Estimates for ideal, clean interfaces

Formula	Method	Remark	Work of separation [J/m²]
NiAl(110) bonded to monoclinic tungsten trioxide-type WO3(−101)	ML-estimated r²SCAN+rVV10	this method failed a lab check: a work of adhesion's change between two substrates	0.96
P42/mnm TiO2(110) on Pm-3m BaZrO3(110)	ML-estimated r²SCAN+rVV10	-	1.05
Pnma CoB(001) on I41/amd MoB(001)	ML-estimated r²SCAN+rVV10	-	4.87
Y(0001) bonded to Li-terminated γ-LiAlO2-type LiAlO2(101)	ML-estimated r²SCAN+rVV10	this method failed a lab check: a work of adhesion's change between two substrates	1
cubic HfN(100) grown on hexagonal Ti2GaC(10-10)	ML-estimated r²SCAN+rVV10	-	3.09
cubic NbRuSb(110) grown on perovskite SrBiO3(10-1)	ML-estimated r²SCAN+rVV10	-	3.5
Fm-3m Pd(100) on Pm-3n Cr3Si(110)	ML-estimated r²SCAN+rVV10	-	4.84
rhombohedral Ni3S2(10-11) grown on perovskite KMgH3(110)	ML-estimated r²SCAN+rVV10	this method failed a lab check: work of separation	1.11